# Neural-network predictions for known or invented materials

ML-r²SCAN+rVV10 run on samarium cobalt gallium sulfide Sm3CoGaS7 [P6_3], (11-20) facet (remark: 4f levels left out) finished: ionization energy = 4.27 eV
ML-GW (G0W0 from r²SCAN) run on aluminum tungsten oxide Al2W4O11 [C2/m] finished: estimated band gap = 1.64 eV
ML-r²SCAN+rVV10 run on CoLa2TeI5Cl2 [P-4m2] finished: electron effective mass = 2.68 electron masses
an ML model of a learned potential run on S0.82Se0.08Sb0.05Ge0.05 glass finished: density = 2.47 g/cm³
ML-r2SCAN run on In7Mg7Ba2C14N [P4] finished: plasma frequency = 2.49 eV
ML-r²SCAN with HSE06's shift run on amorphous Ge49Te29Se22 (remark: a learned potential made the glass; this method failed a lab check) finished: estimated Tauc gap = 0.50 eV
ML-r2SCAN run on Cr [Im-3m], dilute Te solute finished: heat of solution from its element = 2.24 eV
ML-r²SCAN+rVV10 run on Sn0.46Al0.26Ga0.16Ge0.12O1.79 glass (remark: a learned potential made the glass) finished: formation energy = -2.11 eV/atom
ML-r²SCAN with HSE06's shift run on Se0.88W0.12 glass (remark: a learned potential made the glass; this method failed a lab check) finished: estimated Tauc gap = 1.44 eV
ML-PBEsol run on cesium promethium thallium carbide CsPm3TlC6 [P4/m] finished: phonon-limited resistivity at 300 K = 49 μΩ cm
ML-r²SCAN+rVV10 run on silicon zirconium hafnium oxynitride glass (Zr/(Si+Zr+Hf) = 0.25, Hf/(Si+Zr+Hf) = 0.07, N/(N+O) = 0.71) (remark: a learned potential made the glass) finished: density = 4.18 g/cm³
ML-r²SCAN+rVV10 with HSE06 band edges run on cubic strontium sulfide (100) with a hexagonal gallium(II) sulfide (0001) overlayer finished: valence offset (film less substrate) = -0.79 eV
ML-r2SCAN run on Sr2Zr3LaCu2Ni4Si6 [C2/m], (100) surface finished: work function = 2.77 eV
ML-r2SCAN run on Y4AlIn2Fe [P-1] finished: bulk modulus = 60 GPa
ML-r2SCAN run on yttrium aluminum copper germanide Y2AlCu3Ge4 [P-4m2] finished: plasma frequency = 3.43 eV
ML-r2SCAN run on Tl2Si2O5 [Fm-3] finished: bulk modulus = 24.2 GPa